According to ML-r²SCAN and r²SCAN+rVV10, Pt2SeS [P-4m2] has an ion-clamped dielectric constant of 13.2.